All values below are estimates from a machine-learned model of what the named method would give, not calculations or measurements. Some random noise has been added.

Next is the 1NN complex of an extra H atom between lattice sites with S occupying one Ge site in SiGe, ordered as zinc blende (the real alloy is random), where estimated HSE06 puts the defect binding energy (pair and separate parts all uncharged, positive means bound) at 2.3 eV.
Using estimated HSE06, we find that the pair dissociation energy (energy needed to split the neutral pair into isolated neutral defects) for the Nb interstitial paired with an interstitial C atom at nearest-neighbour distance in SiGe, ordered as zinc blende (the real alloy is random) is 1.8 eV.
If you need the segregation energy per atom (most stable interface position minus a position inside the semiconductor) for a single S interstitial at the interface that Si(110) forms with Cr3Si (remark: an idealized interface), estimated r2SCAN gives -3.1 eV.
Estimated HSE06 predicts the pair binding energy (energy of the isolated neutral defects minus that of the neutral pair) for the nearest-neighbour configuration of Zn at a site normally held by B and a single Te atom replacing As in zinc-blende BAs to be 2.0 eV.
System: C49-type TiSi2(010) covered first with 1.2e15 N atoms per square centimetre and then with Bi(0001) (remark: not checked against measurements); functional: estimated r2SCAN; separation energy per unit area (after relaxation, impurity kept on the side that minimizes the energy): 0.10 J/m2.
